# Properties predicted by machine learning for possibly hypothetical materials

Calculations on F$\bar{4}$3m CdS (111)A on an I$\bar{4}$2d CuInS$_2$ (103) substrate, fit 2 with ML-r2SCAN+rVV10 with HSE06 band edges yield a valence offset (film less substrate) of -0.98 eV.
With ML-r2SCAN+rVV10 with HSE06 band edges, we obtain for Ibam SiS$_2$ (010) on a Pmc2$_1$ InGaN$_2$ (010) [wurtzite (10-10)] substrate a valence offset (film less substrate) of -1.62 eV.
Calculations on I4/mmm Ba$_2$ZrO$_4$ (001) on a R$\bar{3}$c Al$_2$O$_3$ (0001) substrate with ML-r2SCAN+rVV10 with HSE06 band edges yield a valence offset (film less substrate) of 1.19 eV.
Calculations on P4$_2$/nmc ZrO$_2$ (100) on an I4$_1$/a SrMoO$_4$ (001) substrate with ML-r2SCAN+rVV10 with HSE06 band edges yield a valence offset (film less substrate) of 1.04 eV.
Calculations on P2$_1$2$_1$2$_1$ Ag$_2$SiO$_3$ (001) on an Ia$\bar{3}$ La$_2$O$_3$ (110) substrate with ML-r2SCAN+rVV10 with HSE06 band edges yield a valence offset (film less substrate) of 0.51 eV.
Calculations on P4/nmm BaHBr (001) on a F$\bar{4}$3m GaP (110) substrate with ML-r2SCAN+rVV10 with HSE06 band edges yield a valence offset (film less substrate) of -0.78 eV.
Calculations on Fm$\bar{3}$m SrF$_2$ (110) on a F$\bar{4}$3m BP (110) substrate with ML-r2SCAN+rVV10 with HSE06 band edges yield a valence offset (film less substrate) of -3.06 eV.
With ML-r2SCAN+rVV10 with HSE06 band edges, we obtain for Pmn21 Te2SO7(110) on Pm-3m Na3OCl(100) a valence offset (film less substrate) of -0.97 eV.
With ML-r2SCAN+rVV10 with HSE06 band edges, we obtain for R3c BaB2O4(11-20) on P42/mnm MgP2O6(100) a valence offset (film less substrate) of 0.89 eV.
Calculations on Pnma SrCaGe (001) on a P6$_3$mc CdSe (10$\bar{1}$0) substrate with ML-r2SCAN+rVV10 with HSE06 band edges yield a valence offset (film less substrate) of 1.60 eV.
With ML-r2SCAN+rVV10 with HSE06 band edges, we obtain for Fd$\bar{3}$m MgSc$_2$S$_4$ (100) on a P4mm BaTiO$_3$ (100) substrate a valence offset (film less substrate) of 1.18 eV.
With ML-r2SCAN+rVV10 with HSE06 band edges, we obtain for Fm$\bar{3}$m NaF (100) on an Immm CsS (101) substrate a valence offset (film less substrate) of -4.31 eV.